Estimates for ideal, clean interfaces

At the estimated r²SCAN+rVV10 level, I4/mmm In(101)/F$\bar{4}$3m ZnTe(100) (remark: this method failed a lab check: work of separation) shows a separation work of 0.66 J/m2.
At the estimated r²SCAN+rVV10 level, Im-3m K(100) on Pm-3m TiIr3(100) shows a separation work of 1.55 J/m2.
According to estimated r²SCAN+rVV10, Fm$\bar{3}$m Au(110)/R$\bar{3}$m CuAlO$_{2}$(01$\bar{1}$2) (remark: this method failed a lab check: work of separation) has a separation work of 1.03 J/m2.
According to estimated r²SCAN+rVV10, P6/mmm YbSi$_{2}$(11$\bar{2}$0)/F$\bar{4}$3m InP(111)A (remark: this method failed a lab check: work of separation) has a separation work of 1.5 J/m2.
At the estimated r²SCAN+rVV10 level, I4/mcm CoSn$_{2}$(110)/P6$_{3}$/mmc Ti(10$\bar{1}$0) shows a separation work of 3.76 J/m2.
At the estimated r²SCAN+rVV10 level, I4/mmm VNi$_{3}$(101)/P4$_{2}$/mnm MgH$_{2}$(110) (remark: this method failed a lab check: work of separation) shows a separation work of 2.84 J/m2.
According to estimated r²SCAN+rVV10, F$\bar{4}$3m VFeSb(110)/Fm$\bar{3}$m CaO(100) has a separation work of 0.8 J/m2.
At the estimated r²SCAN+rVV10 level, Pmmn RuB2(110) on Fd-3m NdPt2(110) shows a separation work of 3.56 J/m2.